formula & symmetry & system & functional & surface energy per unit area [J/m^2] \\
\hline
holmium iridium oxide Ho6IrO12 & R-3 & (0001) surface & ML-r2SCAN meta-GGA & 0.99 \\
Mn2W3H4 & Pnma & (100) surface & ML-r2SCAN meta-GGA & 1.77 \\
PbCd2SiP4 & C2/m & (10-1) surface & ML-r2SCAN meta-GGA & 0.50 \\
hafnium tantalum nitride Hf2TaN3 & P63/mmc & (10-11) surface & ML-r2SCAN meta-GGA & 2.37 \\
nickel gallium antimonide NiGaSb & F-43m & (110) surface & ML-r2SCAN meta-GGA & 0.72 \\
sodium tin bromide Na2SnBr4 & Pnma & (001) surface & ML-r2SCAN meta-GGA & 0.14 \\
LaRhPd intermetallic & Imma & (103) surface & ML-DFT (PBEsol) & 1.43 \\
BaMg4Sn8 intermetallic & I4/mmm & (103) surface & ML-r2SCAN meta-GGA & 0.43 \\
U2GaAl3 & R-3m & (10-17) surface & ML-r2SCAN meta-GGA & 1.40 \\
Li2ZnAl intermetallic & P4/mmm & (001) surface & ML-r2SCAN meta-GGA & 0.89 \\
Ir2PtIn intermetallic & I4/mmm & (116) surface & ML-r2SCAN meta-GGA & 1.73 \\
neodymium magnesium oxide Nd2MgO3 & Immm & (103) surface & ML-r2SCAN meta-GGA & 0.97 \\
iridium gallium aluminum germanide Ir4Ga2AlGe5 & I-4m2 & (105) surface & ML-DFT (PBEsol) & 1.36 \\
Ca6Zn5Si & Cmmm & (021) surface & ML-r2SCAN meta-GGA & 0.77 \\
Hf4NaLaBa2O12 & I4/mmm & (001) surface & ML-r2SCAN meta-GGA & 1.14 \\
titanium gold nitride Ti2Au3N & P-3m1 & (0001) surface & ML-r2SCAN meta-GGA & 0.87 \\